A machine-learned model estimated all of the following values to approximate the stated functional; they are not calculations or measurements. Some random noise has been added.

The ML-r²SCAN functional places the minimum segregation energy (interface minus semiconductor interior, at the most favourable site) for the a-Zr0.8Sc0.2O1.9/Ge(001) heterointerface hosting boron at an interstitial site (remark: an idealized interface; a learned potential made the glass) at about -5.1 eV.
For reference, the ML-r²SCAN bulk-to-interface transfer energy (dopant energy at the best interface site minus that in the semiconductor) for a single zinc interstitial placed at the Cr (bcc)-on-SiGe(001) interface (remark: an idealized interface) is -2.15 eV.
Going by ML-r²SCAN, the segregation energy (best interface site versus semiconductor bulk, negative values favour pile-up) for one iron atom in an interstitial position at the buried interface of Nb3Au2-covered SiGe(110) (remark: an idealized interface) should be -2.5 eV.
The ML-r²SCAN data give the segregation energy per dopant atom for the zinc-on-Si substitution at the junction of Nb and Si(001) (remark: an idealized interface) as -2.04 eV.
What does ML-r2SCAN+rVV10 give for the work of adhesion (energy per area to part the interface into relaxed surfaces, leaving the impurity where the energy is lower) of Nb2C(01-11) (anti-CdI2 structure) covered first with 7.5e14 atoms/cm² of carbon and then with CuAu(101) (remark: this method has passed no lab check, and failed one on pairs that react)? 2.48 J/m^2.
Density functional theory with ML-r²SCAN puts the relaxed work of separation (cost per unit area of detaching the film, with the impurity on the more favourable face) for the Sb(0001)/LaPO4(010) (monazite structure) boundary decorated with an amount of hydrogen equivalent to 1.88 ML (remark: not checked against measurements) at 0.2 J/m^2.
Going by ML-r²SCAN, the bulk-to-interface transfer energy (dopant energy at the best interface site minus that in the semiconductor) for a substitutional aluminum atom where ZrCr2 (relaxed from COD 1524738) meets Si(001) (remark: an idealized interface) should be -1.6 eV.
If ML-HSE06 is used for Sn on Ge's site next to Zn on Ge's site in diamond-cubic Ge (Fd-3m), the resulting binding energy (positive if they attract) (between neutral defects) is 0.1 eV.
